(HfO2)0.893(SiO2)0.091(La2O3)0.015 glass by ML-r²SCAN (remark: a learned potential made the glass) → static dielectric constant 17.7
(GeO2)0.6(SrO)0.4 glass by ML-r²SCAN (remark: a learned potential made the glass) → energy of formation per atom -2.52 eV atom⁻¹
LiHoO2 (R-3m), at 300 K by ML-r²SCAN → κL (isotopically pure) 3.9 W/m·K
Au2Pb/Si (110) stack by ML-r²SCAN → interfacial energy σ 0.51 J m⁻²
C7H8N6O2S (P-1) by ML-r2SCAN+rVV10 → shear modulus G 6.4 GPa
Fr4PbO4 (francium lead oxide) (Cmcm) by ML-r²SCAN (remark: without LO-TO splitting) → highest phonon wavenumber at q = 0 (without LO–TO splitting) 538 1/cm
amorphous SiO2/HfO2 with an oxide layer of 75% Ti and 25% Dy by ML-r²SCAN (remark: a learned potential made the glass; this method failed a lab check; the HfO2 is largely crystalline) → threshold-voltage change (ΔVTH) -0.125 V
Sc2Nb3 (I4/mmm), (110) surface by ML-r²SCAN → work function φ 4.01 eV
BiMnGaO5 (bismuth manganese gallium oxide) (Pbam) by ML-r2SCAN+U → estimated energy gap 1.28 eV
Y7Ni5In6Ge3 (yttrium nickel indium germanide) (P-6), (21-31)-oriented surface by ML-RPBE → energy of nitrogen adsorption with the revised Perdew–Burke–Ernzerhof (RPBE) functional -1.00 eV
LaMnO4 (lanthanum manganese oxide) (Pmm2) by ML-r2SCAN+U (remark: without LO-TO splitting) → highest phonon wavenumber at q = 0 (without LO–TO splitting) 841 1/cm
In0.5625Al0.125Ga0.3125As/InxAl1−xP (x = 0.75) heterojunction on a (110) In0.8125Ga0.1875P substrate by ML-HSE06 + spin-orbit coupling (remark: this method failed a lab check) → conduction band discontinuity ΔEc (positive if higher in In0.75Al0.25P) 0.45 eV
InxGa1−xAs (x = 0.0625)/InxGa1−xP (x = 0.875) heterojunction on a (001) AlP0.8125Sb0.1875 substrate by ML-HSE06 + spin-orbit coupling (remark: this method failed a lab check) → conduction band discontinuity ΔEc (positive if higher in In0.875Ga0.125P) -0.06 eV
SrZnCdTe3 (Pnma) by ML-r2SCAN, averaged at 300 K, over all directions → average hole effective mass 0.69 m_e
Ba2SbN3 (Cmc21) by ML-HSE06 → ε∞ 5.39
(311) N2InO4 surface (Fd-3m) by ML-RPBE → RPBE-calculated adsorption energy E_ads for CO -0.41 eV
Ti6C4Bi (Cmcm) by ML-r²SCAN → estimated energy gap 0.00 eV
Ta-Cr compound TaCr2 (I4/mmm), (110)-oriented surface by an ML model of the study of adsorption in HSE06 (starting from r2SCAN's structures) → Ead of H using HSE06 -1.11 eV
TiP2O6F2 (P-3) by ML-r2SCAN and r2SCAN+rVV10 → low-frequency dielectric constant 7.7
CuAg6GeBi2Sb2 (R3m) by ML-r²SCAN → E_form 0.13 eV atom⁻¹
In0.125Al0.1875Ga0.6875P/AlP1−xSbx (x = 0.375) heterojunction on a (110) Al0.9375Ga0.0625P substrate by ML-HSE06 + spin-orbit coupling (remark: this method failed a lab check) → valence band discontinuity ΔEv (positive if higher in In0.125Al0.1875Ga0.6875P) -0.78 eV
LiCl (100)/SiS2 (010) stack by ML-r2SCAN+rVV10 (remark: this method failed a lab check) → work of separation 0.17 J m⁻²
(110) NaZn2BO4 surface (I-42m) by ML-r2SCAN+rVV10 → surface energy σ 1.10 J m⁻²
IrSn2F6 (iridium tin fluoride) (C2/c) by ML-r2SCAN+U+rVV10 → average electron effective mass 6.1 m_e